| compound | symmetry | case | functional | remark | result |
|---|---|---|---|---|---|
| amorphous Ga0.6Ta0.4O1.9/monolayer MoTe2 heterojunction | - | - | ML-r2SCAN with hybrid band edges | a learned potential made the glass; this method failed a lab check | electron barrier 0.72 eV |
| Zr2SnIn | P6_3/mmc | - | ML-r2SCAN | - | shear modulus 46.0 GPa |
| La2YSb3 | P-3m1 | - | ML-HSE06 | - | predicted band gap 0.00 eV |
| Cd2Cu2Te5Se4 | Pc | - | ML-r2SCAN+rVV10 | - | mean linear thermal expansion at 300 K 10.2 ppm/K |
| VMo | I4_1/amd | - | ML-r2SCAN | - | shear modulus 72 GPa |
| non-crystalline SiLaON (39.26 at.% Si, 0.8 at.% La, 20.38 at.% O and 39.56 at.% N) | - | - | ML-r2SCAN with HSE06's shift | a learned potential made the glass; this method failed a lab check | predicted Tauc gap 4.89 eV |
| TiO2 | I41/amd | Ni on Ti's site | ML-HSE06 | further charges may be stable | transition level above valence band (+1/0) 0.45 eV |
| RbBr(100)/Si(111) heterojunction | - | - | ML-r2SCAN+rVV10 with HSE06 band edges | - | valence offset (film less substrate) -3.24 eV |
| Sc6Zn4Ge6Se5F43 | P-1 | - | ML-r2SCAN+rVV10 | - | hole mass 12.7 m_e |
| TlPd3O4 | Fm-3m | Tl and Pd on each other's sites, charge: 0 | ML-r2SCAN | - | energy to exchange two nearby atoms 2.53 eV |
| amorphous Al60B23Si17 oxide | - | - | ML-r2SCAN+rVV10 | a learned potential made the glass | density 2.70 g/cm³ |
| antimony in tantalum at 400 K | - | - | ML-r2SCAN | - | free energy of segregation to grain boundaries -0.76 eV |
| film of TaNi2Ga on Ga2AsP(110) | - | - | ML-r2SCAN | - | interface energy 0.94 J/m² |
| Mo(110) on a CaTiO3(001) substrate | - | - | ML-r2SCAN+rVV10 with HSE06 band edges | - | electron barrier 0.04 eV |
| BaMo4O8(AsO4)2 | I-42m | interstitial Mo, in the growth that favours it most | ML-r2SCAN with HSE06 band edges | further charges may be stable | formation energy with Fermi level in mid gap 4.61 eV |
| Pd6Tl2B | P4/mmm | V_Tl^{0}, μ_Tl at the Tl-rich limit | ML-r2SCAN | - | formation energy 1.47 eV |
| Sr2(PO4)(OH)·2H2O | P2_1/c | - | ML-r2SCAN+rVV10 | - | hole mass 17.1 m_e |
| Y4Mn3AlCu6Ni2 | R-3m | (0001) surface | ML-r2SCAN | - | work function 3.12 eV |
| Sr5Mo2N7 | P-1 | C_N | ML-r2SCAN with HSE06 band edges | further charges may be stable | transition level above valence band (0/-1) 0.94 eV |
| MgIn | Cmcm | - | ML-r2SCAN | - | shear modulus 16.9 GPa |
| La2SnCl2 | R-3m | - | ML-r2SCAN | - | predicted band gap 0.47 eV |
| BaSr3Ti4O12 | I4mm | - | ML-evGW0 | - | predicted band gap 3.87 eV |
| Cu4Si5S8 | I-4 | (110) surface plane | ML-r2SCAN | - | ionization energy 5.47 eV |
| As2S3 | I2_12_12_1 | (102) surface plane | ML-r2SCAN+rVV10 | - | surface energy 0.26 J/m2 |
| Tc(BrO3)4 | P4_2/n | (110) surface plane, from the bulk band edges | ML-HSE06 | - | ionization energy 8.94 eV |
| crystalline Ta3Mo in contact with amorphous Al2O3 | - | - | ML-r2SCAN | a learned potential made the glass | unrelaxed work of separation 3.05 J/m² |
| AlO | P41212 | (100) surface, from the bulk band edges | ML-HSE06 | - | ionization energy 6.23 eV |
| TlInS2(0001)/NdPdBi(110) heterojunction | - | - | ML-r2SCAN+rVV10 with HSE06 band edges | 4f levels left out | valence offset (film less substrate) -1.04 eV |
| Cu2MgSiSe4(010)/SiC(110) (F-43m) heterojunction | - | - | ML-r2SCAN+rVV10 with HSE06 band edges | - | valence offset (film less substrate) 0.62 eV |
| GeRhPtSn | I-4m2 | - | ML-r2SCAN | - | predicted band gap 0.00 eV |
| Au8ZnAl2 | C2/m | - | ML-r2SCAN | - | plasma frequency 6.36 eV |
| LaRh in contact with amorphous Al2O3, with 7 interfacial O atoms per nm² | - | - | ML-r2SCAN | a learned potential made the glass | unrelaxed work of separation 2.77 J/m² |